# Output of a DFT surrogate for possibly hypothetical materials (not calculations)

We ran ML-r2SCAN+rVV10 on FThS2 [P3m1] and found that its m_h* (ab plane) is 1.47 m_e.
When Cs₃Tl₂AuIn₂ [R3̄m] is calculated with ML-r2SCAN+rVV10, the m_h* (ab plane) is 0.81 m_e.
When NaMgMoF₆ [P3̄1c] is calculated with ML-r2SCAN+U, the m_h* (ab plane) is 35 m_e.
We ran ML-DFT (r2SCAN) on Si8C7 [R3] and found that its m_h* (ab plane) is 1.18 m_e.
We ran ML-DFT (r2SCAN) on Th₄TaO₁₀ [I4/m] and found that its m_h* (ab plane) is 5.4 m_e.
When Ca4SeS3 [R-3m] is calculated with ML-r2SCAN+rVV10, the m_h* (ab plane) is 0.72 m_e.
We ran ML-r2SCAN+U on BiCo(AsO₄)₂ [P3̄m1] and found that its m_h* (ab plane) is 2.85 m_e.
We ran ML-DFT (r2SCAN) on Ba₂(OH)₂BrCl [P3m1] and found that its m_h* (ab plane) is 3.2 m_e.
We ran ML-DFT (r2SCAN) on Li₃Cr₃RhO₈ [R3̄m] and found that its m_h* (ab plane) is 4.5 m_e.
We ran ML-r2SCAN+rVV10 on Zr(SeO₃)₂ [P3̄m1] and found that its m_h* (ab plane) is 2.29 m_e.
We ran ML-r2SCAN+rVV10 on Ag₂BeSiSe₄ [I4̄] and found that its m_h* (ab plane) is 0.97 m_e.
When Ba3NdRu2O9 [P63/m] is calculated with ML-DFT (r2SCAN), the m_h* (ab plane) is 13.7 m_e.
We ran ML-DFT (r2SCAN) on Be₂Pt₃O₈ [R3̄m] and found that its m_h* (ab plane) is 3.10 m_e.
We ran ML-r2SCAN+rVV10 on Tl₂S [P31m] and found that its m_h* (ab plane) is 0.94 m_e.
When In₄TeSe₃ [R3m] is calculated with ML-r2SCAN+rVV10, the m_h* (ab plane) is 0.99 m_e.
We ran ML-DFT (r2SCAN) on Li₃YSe₃ [R3̄] and found that its m_h* (ab plane) is 1.34 m_e.